Machine-learning estimates, not calculations

At the estimated r2SCAN+rVV10 level, delafossite PtCoO2 (0001)/D03 Fe3Si (111) shows an ideal work of separation of 5.7 J/m2.